Properties predicted by machine learning for real and hypothetical materials

| Compound | Symmetry | Functional | Elastic constant (C44) [GPa] |
|---|---|---|---|
| orthorhombic Zr4CAs2 | Pbam | ML-r2SCAN | 72 |
| triclinic Al2Ga7Cu7S10I7 | P-1 | ML-r2SCAN | 13 |
| cubic Mn2VIn | Fm-3m | ML-r2SCAN | 89 |
| orthorhombic MnInPoSe2S2 | Imma | ML-r2SCAN | 23 |
| monoclinic Zn3Fe2Ga4 | C2/m | ML-r2SCAN | 49 |
| Sr6Sn2ScAl | P-1 | ML-r²SCAN+rVV10 | 19 |
| SrFe3P3 | Pm-3n | ML-r2SCAN | 24 |
| Ca2LaPd6 | P6/mmm | ML-r2SCAN | 21 |
| hexagonal HfIrGe | P-62m | ML-r2SCAN | 110 |
| triclinic NH4Tl3Ge4Cl12 | P1 | ML-r²SCAN+rVV10 | 6 |
| tetragonal Zr21S8 | I4/m | ML-r2SCAN | 65 |
| monoclinic Pt4Si | P21/m | ML-r2SCAN | 51 |
| Na4PO4(OH) | Pnma | ML-r2SCAN | 30 |
| rhombohedral Ti3V2Sb(AsO4)6 | R3 | ML-r²SCAN+U | 41 |
| orthorhombic CaSeO4 | Pbcn | ML-r2SCAN | 35 |
| orthorhombic InCr2Ti2S8 | Imm2 | ML-r2SCAN | 36 |
| monoclinic Cu2BaF8 | C2/m | ML-r2SCAN | 14 |
| tetragonal CaNb8Ge3B6 | P4/mmm | ML-r2SCAN | 105 |
| hexagonal CaPd2LuGa | P63/mmc | ML-r2SCAN | 26 |
| orthorhombic Cs2C5 | Cmcm | ML-r²SCAN+rVV10 | 6 |
| cubic Sn2MnGa | F-43m | ML-r2SCAN | 26 |
| rhombohedral ZrBi2Te3AsSe2 | R-3m | ML-r²SCAN+rVV10 | 13 |
| triclinic Ba2Cu2GaF12 | P-1 | ML-r2SCAN | 32 |
| tetragonal InSi3Tc5Ag | P4mm | ML-r2SCAN | 68 |